Properties predicted by machine learning (not first-principles results).

interface between NbCr2 and AlAs (110) | ML-r2SCAN with HSE06 band edges (remark: this method failed a lab check) | n-type barrier height 0.7 eV
YGa6 on Ga2AsSb(001) | ML-r2SCAN with HSE06 band edges (remark: this method failed a lab check) | n-type barrier height -0.1 eV
interface between ScIn3 and ZnSe (001) | ML-r2SCAN with HSE06 band edges (remark: this method failed a lab check) | n-type barrier height 0.5 eV
interface between CaBi2 and Si (001), with Y segregated at the interface | ML-r2SCAN with HSE06 band edges (remark: this method failed a lab check) | n-type barrier height 0.3 eV
HfPd3 on GaAs(001) | ML-r2SCAN with HSE06 band edges (remark: this method failed a lab check) | n-type barrier height 0.7 eV
Ir on c-BN(110) | ML-r2SCAN with HSE06 band edges (remark: this method failed a lab check) | n-type barrier height 3.3 eV
interface between LuB2 and c-BN (110) | ML-r2SCAN with HSE06 band edges (remark: this method failed a lab check) | n-type barrier height 2.7 eV
interface between Hf2Pd and AlN (000-1) | ML-r2SCAN with HSE06 band edges (remark: this method failed a lab check) | n-type barrier height 1.6 eV